Every entry in this file is a machine-learned estimate of what the listed functional would return, not a calculated or measured result. Some random noise has been added.

Applied to the Sc-Bi pair (Sc_Si–Bi_Si) in zinc-blende Si0.5Ge0.5 (#216, alloy with ordered site occupancy), estimated HSE06 hybrid DFT gives the binding energy of the complex for neutral pair from neutral constituents (positive if bound) as about 1.1 eV.
Based on estimated HSE06 hybrid DFT, the binding energy (positive if they attract) (between neutral defects) for Cr on B's site next to Ta on B's site in cubic BAs (F-43m) is estimated at 1.29 eV.
For the binding energy (positive if they attract) (between neutral defects) of the (Fe$_{\mathrm{i}}$–Co$_{\mathrm{i}}$) defect complex in 4H-silicon carbide, estimated HSE06 hybrid DFT yields 2.28 eV.
Property: relaxed separation energy per unit area; system: Ag(111) on MgAl2O4(001) with H at 0.59 monolayer coverage trapped beneath the film (remark: this method failed a lab check: a work of adhesion's change between two substrates); estimated r2SCAN+rVV10 value: 0.4 J/m^2.
Checked the estimated HSE06 hybrid DFT interstitial detachment energy (cost of moving the added interstitial far from the cluster, all species neutral) for one Ni atom in an interstitial position added to the C4V complex in diamond-cubic Ge (Fd-3m) and got 1.9 eV.
Checked the estimated HSE06 hybrid DFT interstitial binding energy (relative to the existing neutral cluster and a distant neutral interstitial, positive if bound) for a single Pd interstitial added to the As3V cluster in Si-I and got 2.84 eV.
The pairing energy for neutral defects (positive if bound) obtained with estimated HSE06 hybrid DFT for the Ta–W complex (Ta_Si–W_i) in Si-I is 1.25 eV.
Going by estimated r2SCAN meta-GGA, the relaxed work of separation (impurity left on the energetically preferred surface) for YOF(0001) covered first with a sheet density of 5.0e14 S atoms per cm² and then with Cr(110) (remark: not checked against measurements) should be 0.0 J/m^2.
Modelling N on O's site next to S on O's site in α-quartz SiO2 (P3221) with estimated HSE06 hybrid DFT, one finds that the pair binding energy for neutral pair from neutral constituents (positive = bound) is about 0.4 eV.
For the solute segregation energy (energy with the dopant at its preferred interface site less that with it in the semiconductor) of an interstitial O atom located at the Si(111)/Sr boundary (remark: an idealized interface), estimated r2SCAN meta-GGA yields about -0.88 eV.
For a system consisting of Sn(100) in contact with ZrSiO4(101) across an interface containing O at 11.9 atoms per nm² (remark: this method failed a lab check: a work of adhesion's change between two substrates), the estimated r2SCAN+rVV10 relaxed work of adhesion is 1.4 J/m^2.
Density functional theory with estimated r2SCAN meta-GGA puts the work of separation after relaxation for the TiN(001)/WC-terminated W2C(110) stack with Zr at an areal density of 7.5 nm^-2 between the layers (remark: not checked against measurements) at 1.4 J/m^2.
With estimated r2SCAN meta-GGA, the segregation energy for Fe at an interstitial site at the Si(001) face beneath a layer of W (remark: an idealized interface) is -3.1 eV.
The solute segregation energy (energy with the dopant at its preferred interface site less that with it in the semiconductor) that estimated r2SCAN meta-GGA assigns to Pt at an interstitial site at the interface that Si(001) forms with Na (remark: an idealized interface) is -1.8 eV.
The estimated HSE06 hybrid DFT number for the association energy (neutral pair from neutral constituents, positive = bound) of C on Si's site next to interstitial F in zinc-blende SiGe (F-43m, an ordered alloy) is 0.3 eV.
